These calculated values have been blurred a little, so none is exact

4H-SiC, O-Cl pair (O_i–Cl_C)
functional: approximate HSE06
binding energy (positive if they attract) (between neutral defects): 3.01 eV

cubic Y2O3 (Ia-3), Al on Y's site next to N on O's site
functional: approximate HSE06
binding energy (positive if they attract) (Fermi level at the conduction band's bottom): -0.15 eV

sapphire (Al2O3), Ga-C pair (Ga_Al–C_Al)
functional: approximate HSE06
remark: C_Al–Ga_Al(-5) can rearrange into a lower defect; C_Al–Ga_Al(-5) has rearranged away from the named sites; the host may rearrange around C_Al–Ga_Al(-5); some electrons of C_Al–Ga_Al(-5) may be the host's own; C_Al–Ga_Al(-5) may not be converged; the host may rearrange around C_Al(-3); some electrons of Ga_Al(-2) may be the host's own
binding energy (positive if they attract) (Fermi level at the conduction band's bottom): 1.62 eV

2H-MoS2 (P63/mmc), C on S's site next to O on S's site
functional: approximate HSE06
remark: C_S–O_S(-1) has its parts in two layers
binding energy (positive if they attract) (Fermi level at mid-gap): 0.16 eV

rutile TiO2, vacancy-Nb pair (V_O–Nb_Ti)
functional: approximate HSE06
remark: sensitive to the host's soft mode
binding energy (positive if they attract) (Nb_Ti(0) + v_O(0) → Nb_Ti–v_O(0)): -0.42 eV

diamond-cubic Ge (Fd-3m, #227), O-Sn pair (O_i–Sn_Ge)
functional: approximate HSE06
binding energy (positive if they attract) (Fermi level at mid-gap): 0.04 eV

InGaZnO4 (P2/m), N on O's site next to W on In's site, an ordered alloy
functional: approximate HSE06
binding energy (positive if they attract) (between neutral defects): 1.27 eV

baddeleyite-type HfO2, Ta-Sc pair (Ta_Hf–Sc_Hf)
functional: approximate HSE06
binding energy (positive if they attract) (Sc_Hf(-1) + Ta_Hf(-1) → Sc_Hf–Ta_Hf(-2)): -0.2 eV